Machine-learning estimates for known or invented materials (not calculations).

ML-r²SCAN+rVV10 run on C5F6TaClN2O4 (P-1) finished: electron effective mass m* = 12 mₑ
ML-r2SCAN run on AlGaInMnO6 (Pna2_1) finished: hole eff. mass = 7 mₑ
ML-r2SCAN run on NbCuBaO6 (P-1) finished: shear modulus = 31 GPa
an ML model of a dielectric-dependent hybrid with spin–orbit coupling run on junction between La0.5Bi0.5Al0.75Sc0.25O3 and PbTiO3 on Ba0.5Ca0.5TiO3(001) (remark: this method failed a lab check) finished: conduction-band edge of PbTiO3 above that of La0.5Bi0.5Al0.75Sc0.25O3 = -1.0 eV
ML-r2SCAN run on Si0.58Al0.38La0.04O1.09N0.47 glass (remark: a learned potential made the glass) finished: form. energy = -2.4 eV atom⁻¹
ML-HSE06 run on In2CaSe4 (P4/nbm) finished: ion-clamped dielectric constant = 6.5
ML-HSE06 run on Y3SbTe4S2O16 (Pccm) finished: estimated E_g = 4.0 eV
ML-r²SCAN+rVV10 run on Te51Ga27Se22 glass (remark: a learned potential made the glass) finished: energy of formation from the elements = -0.3 eV atom⁻¹
ML-HSE06 with spin–orbit coupling run on junction between In0.9375Al0.0625As and MgSe0.625Te0.375 on Hg0.625Zn0.375Se(110) (remark: this method failed a lab check) finished: conduction-band edge of MgSe0.625Te0.375 above that of In0.9375Al0.0625As = 1.3 eV
ML-r2SCAN run on AgSnO5As (C2/c), T = 300 K finished: lattice thermal conductivity κ_l in the absence of isotopic disorder = 2.2 W/(m K)
ML-r²SCAN and r²SCAN+rVV10 run on BaZnGeTe3 (P21/m) finished: static relative permittivity = 26
ML-r²SCAN+rVV10 run on V3Cr2TlS8 (Cm), temperature: 300 finished: isotropic average of the lattice thermal conductivity tensor at 300 K without isotopic disorder (phonon Boltzmann equation, r2SCAN meta-GGA) = 2.5 W/(m K)